Within ML-r2SCAN meta-GGA, Sc2IrAl9 (P4/mmm, No. 123) is found to have an intensity reflection coefficient at 450 nm of 56.9 %.
Within ML-r2SCAN meta-GGA, Ti2Ni3In (P4/mmm, No. 123) is found to have an intensity reflection coefficient at 450 nm of 50.6 %.
Nb5VNi6 (Immm, No. 71) was studied in ML-r2SCAN meta-GGA, where its intensity reflection coefficient at 450 nm equals 54.0 %.
Within ML-r2SCAN meta-GGA, Ba2Pd4Ge3Bi (P-4m2, No. 115) is found to have an intensity reflection coefficient at 450 nm of 35.7 %.
Within ML-r2SCAN meta-GGA, CaLaPd4Sn2 (P-6m2, No. 187) is found to have an intensity reflection coefficient at 450 nm of 35.9 %.
Within ML-r2SCAN meta-GGA, Pm2YIn2Ni2 (P-4m2) is found to have an intensity reflection coefficient at 450 nm of 49.7 %.
Y3Nb4Pd4C (Amm2) was studied in ML-r2SCAN meta-GGA, where its intensity reflection coefficient at 450 nm equals 49.9 %.
Within ML-r2SCAN meta-GGA, Hf24In8Ag7Au (Imm2, No. 44) is found to have an intensity reflection coefficient at 450 nm of 51.1 %.
Within ML-r2SCAN meta-GGA, GaFe8Pt3Rh8 (Immm, No. 71) is found to have an intensity reflection coefficient at 450 nm of 60.0 %.
CaLaSn4Rh4 (P2/m, No. 10) was studied in ML-r2SCAN meta-GGA, where its intensity reflection coefficient at 450 nm equals 43.0 %.
Tl3InSe2 (C2/m, No. 12) was studied in ML-r2SCAN+rVV10, where its intensity reflection coefficient at 450 nm equals 47.6 %.
Sr2YCo4Zn3 (P-4m2) was studied in ML-r2SCAN meta-GGA, where its intensity reflection coefficient at 450 nm equals 53.1 %.
Within ML-r2SCAN meta-GGA, YMgCo2Cd2 (P-3m1, No. 164) is found to have an intensity reflection coefficient at 450 nm of 53.9 %.
Co2Ir3Ga (P4/mmm) was studied in ML-r2SCAN meta-GGA, where its intensity reflection coefficient at 450 nm equals 58.0 %.
Mg4AuBi (C2/c, No. 15) was studied in ML-r2SCAN meta-GGA, where its intensity reflection coefficient at 450 nm equals 61.9 %.
BaRu2Si2 (I4/mmm) was studied in ML-r2SCAN meta-GGA, where its intensity reflection coefficient at 450 nm equals 38.3 %.
Within ML-r2SCAN meta-GGA, Ni2Cu8Au (C2/m, No. 12) is found to have an intensity reflection coefficient at 450 nm of 59.3 %.
Within ML-r2SCAN meta-GGA, LaCu3Ge3 (Pmmn, No. 59) is found to have an intensity reflection coefficient at 450 nm of 53.7 %.
Within ML-r2SCAN meta-GGA, Ti2VPbSnC2 (P3m1, No. 156) is found to have an intensity reflection coefficient at 450 nm of 48.5 %.
ZrIr2Si2 (P4/nmm, No. 129) was studied in ML-r2SCAN meta-GGA, where its intensity reflection coefficient at 450 nm equals 46.6 %.
TaMn3 (P-6m2, No. 187) was studied in ML-r2SCAN meta-GGA, where its intensity reflection coefficient at 450 nm equals 53.1 %.
YNi6Ga4 (P-6m2) was studied in ML-r2SCAN meta-GGA, where its intensity reflection coefficient at 450 nm equals 47.3 %.
Within ML-r2SCAN meta-GGA, Sc4Si3Ni18Ge5Ir12 (P21/m) is found to have an intensity reflection coefficient at 450 nm of 53.0 %.
Y3SbC3 (Pmma, No. 51) was studied in ML-r2SCAN meta-GGA, where its intensity reflection coefficient at 450 nm equals 34.4 %.